Q: What does ML-r2SCAN with HSE06 band edges give for ScIr on CdS(000-1) (remark: this method failed a lab check)?
A: The n-type Schottky barrier is 0.36 eV.

Q: What does ML-r2SCAN with HSE06 band edges give for YIn on an AlAs(001) substrate (remark: this method failed a lab check)?
A: The n-type Schottky barrier is 0.41 eV.

Task: estimate the ML-r2SCAN with HSE06 band edges result for Zr3Au on a Cd2SeTe(001) substrate (remark: this method failed a lab check).
Answer: n-type Schottky barrier -0.10 eV

Q: What does ML-r2SCAN with HSE06 band edges give for ScPd on a diamond(001) substrate (remark: this method failed a lab check)?
A: The n-type Schottky barrier is 4.31 eV.

Task: estimate the ML-r2SCAN with HSE06 band edges result for CaAg on ZnO(000-1) (remark: this method failed a lab check).
Answer: n-type Schottky barrier -0.07 eV

Task: estimate the ML-r2SCAN with HSE06 band edges result for Ru2B3 on GaP(001) (remark: this method failed a lab check).
Answer: n-type Schottky barrier 1.17 eV

Task: estimate the ML-r2SCAN with HSE06 band edges result for Ni2In on InGaP2(110) (remark: this method failed a lab check).
Answer: n-type Schottky barrier 0.89 eV

Task: estimate the ML-r2SCAN with HSE06 band edges result for Ta5Sb4 on InAlP2(110) (remark: this method failed a lab check).
Answer: n-type Schottky barrier 1.14 eV

Q: What does ML-r2SCAN with HSE06 band edges give for YCu5 on a N-terminated diamond(001) substrate (remark: this method failed a lab check)?
A: The n-type Schottky barrier is 3.45 eV.

Task: estimate the ML-r2SCAN with HSE06 band edges result for TaNi2Ga on a Ge(111) substrate (remark: this method failed a lab check).
Answer: n-type Schottky barrier 0.54 eV

Task: estimate the ML-r2SCAN with HSE06 band edges result for ReSi on a 6H-SiC(0001) substrate (remark: this method failed a lab check).
Answer: n-type Schottky barrier 1.03 eV

Q: What does ML-r2SCAN with HSE06 band edges give for Zr2Ni on an AlGaN2(0001) substrate (remark: this method failed a lab check)?
A: The n-type Schottky barrier is 0.89 eV.

Q: What does ML-r2SCAN with HSE06 band edges give for Sc5Si3 on a F-terminated diamond(110) substrate (remark: this method failed a lab check)?
A: The n-type Schottky barrier is 0.88 eV.

Q: What does ML-r2SCAN with HSE06 band edges give for VSn2 on β-Ga2O3(010) (remark: this method failed a lab check)?
A: The n-type Schottky barrier is 0.48 eV.

Q: What does ML-r2SCAN with HSE06 band edges give for Mo3Ge on a SiGe(110) substrate (remark: this method failed a lab check)?
A: The n-type Schottky barrier is 0.66 eV.

Task: estimate the ML-r2SCAN with HSE06 band edges result for VRh on an InAs(110) substrate (remark: this method failed a lab check).
Answer: n-type Schottky barrier -0.40 eV

Task: estimate the ML-r2SCAN with HSE06 band edges result for Ni4B3 on an AlN(10-10) substrate (remark: this method failed a lab check).
Answer: n-type Schottky barrier 2.63 eV

Task: estimate the ML-r2SCAN with HSE06 band edges result for La5Si3 on 4H-SiC(000-1) (remark: this method failed a lab check).
Answer: n-type Schottky barrier 2.05 eV

Q: What does ML-r2SCAN with HSE06 band edges give for PdSn3 on a β-Ga2O3(100) substrate (remark: this method failed a lab check)?
A: The n-type Schottky barrier is 0.65 eV.

Q: What does ML-r2SCAN with HSE06 band edges give for Co2Si on a Si(111) substrate, with C segregation (remark: this method failed a lab check)?
A: The n-type Schottky barrier is 0.60 eV.

Task: estimate the ML-r2SCAN with HSE06 band edges result for TiGe2 on c-BN(001) (remark: this method failed a lab check).
Answer: n-type Schottky barrier 3.19 eV

Q: What does ML-r2SCAN with HSE06 band edges give for YAs on an AlN(10-10) substrate (remark: this method failed a lab check)?
A: The n-type Schottky barrier is 2.58 eV.

Task: estimate the ML-r2SCAN with HSE06 band edges result for Pt3Sn on In2AsP(110) (remark: this method failed a lab check).
Answer: n-type Schottky barrier -0.01 eV

Task: estimate the ML-r2SCAN with HSE06 band edges result for RuGa on a BeTe(001) substrate (remark: this method failed a lab check).
Answer: n-type Schottky barrier 2.06 eV

Q: What does ML-r2SCAN with HSE06 band edges give for YZn3 on β-Ga2O3(100) (remark: this method failed a lab check)?
A: The n-type Schottky barrier is 0.05 eV.

Q: What does ML-r2SCAN with HSE06 band edges give for NiGe on a c-BN(001) substrate (remark: this method failed a lab check)?
A: The n-type Schottky barrier is 3.30 eV.

Task: estimate the ML-r2SCAN with HSE06 band edges result for Sc5Sn3 on a Si(111) substrate (remark: this method failed a lab check).
Answer: n-type Schottky barrier 0.21 eV

Q: What does ML-r2SCAN with HSE06 band edges give for Sc5Si3 on a Si(111) substrate, with Mo segregation (remark: this method failed a lab check)?
A: The n-type Schottky barrier is 0.22 eV.

Task: estimate the ML-r2SCAN with HSE06 band edges result for YPb2 on an AlN(0001) substrate (remark: this method failed a lab check).
Answer: n-type Schottky barrier 2.35 eV

Task: estimate the ML-r2SCAN with HSE06 band edges result for TiTe on a 6H-SiC(0001) substrate (remark: this method failed a lab check).
Answer: n-type Schottky barrier 0.52 eV

Q: What does ML-r2SCAN with HSE06 band edges give for BePd on a ZnTe(001) substrate (remark: this method failed a lab check)?
A: The n-type Schottky barrier is 1.21 eV.

Q: What does ML-r2SCAN with HSE06 band edges give for Nb3Ga on O-terminated diamond(001) (remark: this method failed a lab check)?
A: The n-type Schottky barrier is 3.36 eV.